YZn11Si (C2/m) by ML-r²SCAN => estimated energy gap 0.00 eV